ML estimates for possibly hypothetical materials (not simulated directly):

ML-DFT-r2SCAN run on TaIr (Pmma) finished: largest principal plasma frequency = 6.24 eV
ML-DFT-r2SCAN run on tetragonal BaBeIn3 (I4mm, no. 107) finished: largest principal plasma frequency = 4.99 eV
ML-DFT-r2SCAN run on rhombohedral Sc3In3FeAg2 (R3m, no. 160) finished: largest principal plasma frequency = 2.53 eV
ML-DFT-r2SCAN run on Sc6MnTeP2S2 (I4/mmm) finished: largest principal plasma frequency = 2.75 eV
ML-r2SCAN+rVV10 run on Sr2AuP (Cmcm) finished: largest principal plasma frequency = 1.20 eV
ML-DFT-r2SCAN run on hexagonal Ti3Hg3Pd2 (P-62m, no. 189) finished: largest principal plasma frequency = 3.30 eV
ML-DFT-r2SCAN run on orthorhombic Ba2Mg5V3 (Ibam, no. 72) finished: largest principal plasma frequency = 1.88 eV
ML-DFT-r2SCAN run on tetragonal RhNb2 (I4/mmm, no. 139) finished: largest principal plasma frequency = 5.93 eV